Learned estimates of DFT results (not first-principles results):

Zr2OS [#12] by ML-r2SCAN+rVV10 -> incompressibility 152 GPa
NaMgN [#129] by ML-r²SCAN -> incompressibility 72 GPa
Cu2Ga2S5 [#12] by ML-r2SCAN+rVV10 -> incompressibility 42.6 GPa
GdZr7O15F [P1] by ML-r²SCAN -> incompressibility 184 GPa
SrTiWO6 [C2/c] by ML-r²SCAN -> incompressibility 103 GPa
V5Mo6Al [#65] by ML-r²SCAN -> incompressibility 223 GPa
V15Sn2PSe13 [#31] by ML-LDA -> incompressibility 118 GPa
Pb2ZrO6 [#136] by ML-r²SCAN -> incompressibility 165 GPa